Machine-learning estimates, not calculations

Within ML-estimated HSE06, the nearest-neighbour pair of Zn substituting for Si and C occupying one Si site in 4H-SiC (P63mc) (remark: shallow levels aren't counted) is found to have a position of the 0/-1 level above the VBM of 0.49 eV.
The first-neighbour pair formed by a single Sn atom replacing Si and Cr at an interstitial site in α-quartz SiO2 was studied in estimated HSE06, where its binding energy (positive if they attract) (Sn_Si(-1) + Cr_i(-1) → Sn_Si–Cr_i(-2)) equals 0.92 eV.
Within ML-estimated HSE06, the V_C defect next to interstitial Co in cubic diamond (C) (remark: shallow levels aren't counted) is found to have a ε(0/-1) above the valence band maximum of 2.47 eV.
Within ML-hybrid DFT (HSE06), C on Ge's site next to interstitial vanadium (V, which isn't a vacancy) in diamond-cubic Ge (Fd-3m) is found to have a pair binding energy (positive if bound) for (C_Ge-vanadium_i) (q = +1) from C_Ge (q = 0) + vanadium_i (q = +1) of 0.26 eV.
Within ML-r2SCAN, Re migration by the interstitial mechanism in Y3Al5O12 (Ia-3d) (garnet, charge +1) is found to have a hopping barrier for long-range diffusion of 1.28 eV.
Within surrogate HSE06, the Zn_Ga-C_i complex in wurtzite GaN (P63mc) is found to have a binding energy for Zn_Ga(-1) + C_i(+2) → Zn_Ga–C_i(+1) of 1.82 eV.
Within ML-predicted HSE06, a complex of substitutional P on the Ga sublattice and a W_Ga substitution in zinc-blende GaAs is found to have a binding energy with pair and constituents neutral of 0.47 eV.
Interstitial Cl next to interstitial Sb in zinc-blende GaSb (F-43m) was studied in estimated HSE06 (remark: shallow levels aren't counted), where its 0/-1 level, VBM-referenced equals 0.68 eV.
Within surrogate HSE06, As at a site normally held by Ti and Sr substituting for Ti side by side in antiferrodistortive SrTiO3 is found to have a binding energy for As_Ti(-1) + Sr_Ti(-2) → As_Ti–Sr_Ti(-3) of 0.05 eV.
Ag on Si's site next to Hf on Si's site in beta-Si3N4 was studied in ML-estimated HSE06, where its binding energy for Ag_Si(-3) + Hf_Si(0) → Ag_Si–Hf_Si(-3) equals 0.36 eV.
The Ga_Zr-W_Zr complex in monoclinic ZrO2 (P21/c) was studied in ML-estimated HSE06 (remark: shallow levels aren't counted), where its +1/0 thermodynamic level (from VBM) equals 3.24 eV.
Within ML-HSE06, F on O's site next to Mg on La's site in hexagonal La2O3 is found to have a binding energy (positive if they attract) (F_O(+1) + Mg_La(-1) → F_O–Mg_La(0)) of 0.42 eV.
A Ni atom occupying an Al site next to interstitial C in α-Al2O3 (R-3c) was studied in surrogate HSE06, where its energy released by the reaction Ni_Al(-2) + C_i(-2) → Ni_Al–C_i(-4) equals 0.04 eV.
One Nb atom in place of a host Sn atom immediately neighbouring As occupying one Sn site in alpha-SnO (P4/nmm) was studied in ML-predicted HSE06, where its binding energy when E_F lies at mid-gap equals 0.11 eV.
The first-neighbour pair formed by the K_i defect and Ag substituting for Sn in rutile SnO2 was studied in ML-estimated HSE06 (remark: shallow levels aren't counted), where its +1/0 level relative to the VBM equals 0.56 eV.
The In_Hf-Mn_i complex in monoclinic HfO2 was studied in estimated HSE06, where its stabilization energy of the pair in In_Hf(-1) + Mn_i(+4) → In_Hf–Mn_i(+3) equals 1.39 eV.
Within surrogate HSE06, the Ag_W-V_Se pair in bulk 2H-WSe2 is found to have a binding energy (positive if they attract) (between neutral defects) of 1.45 eV.
Within estimated HSE06, a complex of substitutional Fe on the In site and one Zr atom in place of a host In atom at nearest-neighbour separation in bixbyite In2O3 (Ia-3) is found to have a charge-conserving binding energy for Fe_In(-1) + Zr_In(+1) → Fe_In–Zr_In(0) of 0.51 eV.
A complex of As substituting for Al and substitutional Ti on the Al sublattice in rhombohedral LaAlO3 was studied in surrogate HSE06 (remark: shallow levels aren't counted), where its E_C − ε(0/-2) equals 0.62 eV.
The nearest-neighbour pair of Cr at an interstitial site and one Re atom in place of a host In atom in zinc-blende InP was studied in ML-estimated HSE06, where its binding energy in the neutral charge state equals 0.69 eV.
The Br_O-F_O pair in rutile TiO2 (P42/mnm) was studied in ML-predicted HSE06, where its binding energy associated with Br_O(+3) + F_O(+1) → Br_O–F_O(+4) equals -0.03 eV.
Within ML-predicted HSE06, the Fe_i defect immediately neighbouring one Ge atom in place of a host Ga atom in beta-Ga2O3 is found to have a pair binding energy at total charge +3 of -0.81 eV.
P substituting for Si next to W on the Si site in orthorhombic Si2N2O was studied in ML-HSE06, where its binding energy evaluated at the valence band's top equals -1.26 eV.
The P_Si-Cu_i complex in diamond cubic Si was studied in ML-HSE06 (remark: shallow levels aren't counted), where its transition level for +2/+1 relative to the VBM equals 0.53 eV.
Gallium migration by the vacancy mechanism in TiC (Fm-3m) (rock-salt, on Ti's site, paired with a vacancy of Ti) was studied in estimated r2SCAN, where its rate-limiting migration barrier equals 5.17 eV.
Within ML-predicted HSE06, C on In's site next to Te on As's site in CuAu-I ordered InGaAs2 (P-4m2) (an ordered alloy) is found to have a binding energy in the neutral charge state of 0.18 eV.
Within ML-predicted HSE06, substitutional In on the Mg site adjacent to Zn occupying one Mg site in rock-salt MgO (remark: shallow levels aren't counted) is found to have a +1/0 charge-state transition energy above the VBM of 5.9 eV.
A single Co interstitial with the As-on-O substitution as its nearest neighbour in rutile GeO2 was studied in surrogate HSE06 (remark: shallow levels aren't counted), where its +3/+2 ionization level above the VBM equals 0.93 eV.
Mg on the Sc sublattice in the first coordination shell of the Cu_Sc substitutional defect in bixbyite Sc2O3 was studied in ML-estimated HSE06, where its binding energy of the pair in charge state -1 equals 0.3 eV.
Within ML-estimated HSE06, a nearest-neighbor pair of an extra, interstitial N atom and W replacing an In atom in crystalline InGaZnO4, with Ga and Zn ordered in rows is found to have a defect-pair binding energy for W_In(+2) + N_i(0) → W_In–N_i(+2) of 1.77 eV.
A nearest-neighbor pair of a vacancy on the Al site and the Al vacancy in wurtzite AlN was studied in surrogate HSE06 (remark: shallow levels aren't counted), where its -4/-5 charge-state transition energy above the VBM equals 3.67 eV.
Within surrogate HSE06, Y on W's site next to a vacancy of S in tungstenite (WS2) (P63/mmc) is found to have a binding energy when E_F lies at the conduction band's bottom of 0.23 eV.